Surrogate-model predictions

Q: What does ML-estimated HSE06 hybrid DFT give for diffusion of the W_Si-V_Si complex in 4H-SiC (q=+1)?
A: The migration barrier is 5.74 eV.

Q: What does surrogate HSE06 hybrid DFT give for a copper interstitial complexed with a hydrogen interstitial (Cu_i–H_i) in diamond cubic Si (space group Fd-3m, no. 227)?
A: The pair binding energy (Cu_i^+ + H_i^- → (Cu_i-H_i)^0, positive = bound) is 1.29 eV.

Task: estimate the ML-estimated HSE06 hybrid DFT result for N on O's site next to a vacancy of Hf in monoclinic HfO2 (space group P21/c) (remark: shallow levels aren't counted).
Answer: (2−/3−) thermodynamic transition level above the valence band edge 3.12 eV

Q: What does estimated HSE06 hybrid DFT give for an indium dopant on a gallium site complexed with a chlorine interstitial (In_Ga–Cl_i) in wurtzite GaN?
A: The pair binding energy (In_Ga^0 + Cl_i^0 → (In_Ga-Cl_i)^0, positive = bound) is 0.13 eV.

Q: What does surrogate HSE06 hybrid DFT give for Lu on Hf's site next to Y on Hf's site in HfZrO4 (space group Pc) (an ordered alloy) (remark: shallow levels aren't counted)?
A: The (0/2−) thermodynamic transition level below the conduction band edge is 4.53 eV.

Task: estimate the surrogate HSE06 hybrid DFT result for a sulfur dopant on an oxygen site complexed with a titanium dopant on a zirconium site (SO–TiZr) in baddeleyite (ZrO2) (remark: shallow levels aren't counted).
Answer: (−/2−) thermodynamic transition level above the valence band edge 5.08 eV

Task: estimate the ML-predicted HSE06 hybrid DFT result for a potassium dopant on an aluminum site complexed with a magnesium dopant on an aluminum site (KAl–MgAl) in alpha-Al2O3.
Answer: pair binding energy (K_Al^- + Mg_Al^- → (K_Al-Mg_Al)^2-, positive = bound) 0.03 eV

Q: What does ML-HSE06 hybrid DFT give for C on N's site next to Mg on Si's site in beta-Si3N4 (space group P63/m) (remark: shallow levels aren't counted)?
A: The (0/−) thermodynamic transition level above the valence band edge is 1.43 eV.

Q: What does ML-HSE06 hybrid DFT give for a beryllium dopant on a zinc site complexed with a sodium dopant on an indium site (BeZn–NaIn) in InGaZnO4 (space group P2/m, no. 10) (ordered alloy structure) (remark: shallow levels aren't counted)?
A: The (+/0) thermodynamic transition level above the valence band edge is 0.37 eV.

Q: What does ML-predicted HSE06 hybrid DFT give for F on C's site next to N on C's site in C (space group Fd-3m)?
A: The pair binding energy (neutral pair from neutral constituents, positive = bound) is 4.98 eV.

Q: What does surrogate HSE06 hybrid DFT give for S on N's site next to Sc on B's site in BN (space group F-43m) (remark: shallow levels aren't counted)?
A: The (+/0) thermodynamic transition level above the valence band edge is 5.6 eV.

Task: estimate the ML-predicted HSE06 hybrid DFT result for an aluminum dopant on a gallium site complexed with a hydrogen interstitial (Al_Ga–H_i) in cubic GaAs.
Answer: pair binding energy (neutral pair from neutral constituents, positive = bound) 0.08 eV

Q: What does estimated HSE06 hybrid DFT give for a niobium dopant on a gallium site complexed with a selenium dopant on an oxygen site (NbGa–SeO) in monoclinic Ga2O3 (remark: shallow levels aren't counted)?
A: The (4+/2+) thermodynamic transition level above the valence band edge is 0.93 eV.

Task: estimate the ML-HSE06 hybrid DFT result for an arsenic dopant on a phosphorus site complexed with an oxygen dopant on a phosphorus site (AsP–OP) in zinc-blende InP (space group F-43m, no. 216) (remark: shallow levels aren't counted).
Answer: (+/0) thermodynamic transition level above the valence band edge 1.15 eV

Q: What does ML-HSE06 hybrid DFT give for a germanium dopant on a tungsten site complexed with a hydrogen interstitial (Ge_W–H_i) in 2H-WSe2 (remark: shallow levels aren't counted)?
A: The (0/−) thermodynamic transition level above the valence band edge is 0.19 eV.

Task: estimate the estimated HSE06 hybrid DFT result for titanium interstitial migration in wurtzite ZnO (q=+4).
Answer: migration barrier 1.56 eV

Task: estimate the ML-HSE06 hybrid DFT result for a selenium dopant on an oxygen site complexed with a fluorine interstitial (Se_O–F_i) in wurtzite BeO (space group P6_3mc, no. 186).
Answer: pair binding energy (Se_O^0 + F_i^3- → (Se_O-F_i)^3-, positive = bound) 1.63 eV

Q: What does ML-HSE06 hybrid DFT give for Ti on Al's site next to interstitial Be in wurtzite AlN (space group P63mc)?
A: The pair binding energy (n-type limit, EF = Ec, positive = bound) is 0.91 eV.

Q: What does estimated HSE06 hybrid DFT give for Nb on Mg's site next to interstitial Mg in MgO (space group Fm-3m)?
A: The pair binding energy (Nb_Mg^0 + Mg_i^2+ → (Nb_Mg-Mg_i)^2+, positive = bound) is 0.61 eV.